Estimates, from a fitted model

# ML-estimated thermal conductivity λ [W/(cm K)]; ML-estimated melting point [K]; ML-estimated enthalpy of formation [eV/atom]; ML-estimated Debye θ [K]; ML-estimated rigidity modulus [GPa]
CaKF$_{3}$ 0.044, 1409, -3.74, 419, 28.1
Ta$_{2}$BaB$_{2}$F$_{18}$ 0.014, 548, -3.36, 226, 12.4
PdNb$_{2}$Se$_{6}$ 0.055, 1419, -0.75, 204, 21.3
Tl$_{2}$Cs$_{3}$I$_{6}$Cl$_{3}$ 0.0028, 631, -1.15, 98.8, 5.2
Ag$_{1.84}$Li$_{0.16}$HgS$_{2}$ 0.0029, 941, -0.22, 150, 12.8
KAsS$_{2}$ 0.015, 690, -0.73, 188, 8.0
Cr$_{2}$SiS$_{4}$ [I$\bar{4}$2m] 0.023, 1418, -0.85, 343, 31.6
Ho2Zr2O7 0.019, 2556, -3.84, 516, 92
SI$_{4}$ 0.008, 387, 0.08, 101, 5.3
In$_{6}$Br$_{7}$ 0.0053, 514, -0.76, 136, 8.2
BePbS2 0.015, 1250, -0.79, 230, 23.2
Nd$_{3}$GdBe$_{4}$O$_{10}$ [Cm] 0.021, 1934, -3.46, 495, 79
Ca$_{2}$HoSb$_{2}$ 0.034, 1928, -1.14, 243, 31.3
Zr0.88Y0.12O1.926 [Fm-3m] 0.025, 2369, -3.78, 547, 86
BiNiSeO 0.029, 1123, -0.72, 208, 32.5
AsY$_{4}$S$_{2}$ 0.048, 2040, -1.83, 313, 43.9
CrF$_{6}$ 0.016, 259, -2.03, 226, 7.7
In$_{3}$ZrMgN$_{5}$ 0.08, 1837, -0.67, 442, 76
Cd$_{0.7}$Sr$_{0.3}$F$_{2}$ [Fm$\bar{3}$m] 0.020, 1378, -2.96, 317, 30.1
Cu$_{4.93}$Nd$_{0.07}$P$_{3}$O$_{12}$Cl 0.025, 1208, -1.75, 435, 38.9
perovskite GaErO$_{3}$ 0.056, 2080, -3.14, 510, 94
In$_{3}$Te$_{3}$As$_{5}$ 0.013, 935, -0.23, 193, 18.6
KAg2I3 0.0019, 634, -0.76, 102, 5.6
Zn$_{0.92}$Be$_{0.08}$Se [F$\bar{4}$3m] 0.061, 1640, -0.86, 281, 30.3
Mn$_{0.9}$Pd$_{0.1}$F$_{2}$ [P4$_{2}$/mnm] 0.044, 1236, -2.82, 378, 30.1
InAs$_{0.13}$Sb$_{0.87}$ 0.057, 833, -0.16, 210, 22.8
InNaCs$_{2}$Br$_{6}$ 0.0057, 874, -1.70, 147, 9.5
Zn7GaNi6 0.62, 1235, -0.32, 398, 62
AgSe 0.023, 867, -0.10, 152, 11.2
TiTe$_{3}$ 0.067, 1223, -0.64, 186, 19.3
Bi$_{2}$Ba$_{2}$Eu [P$\bar{3}$m1] 0.014, 1499, -1.15, 143, 16.1
NiPSe 0.18, 1140, -0.38, 363, 61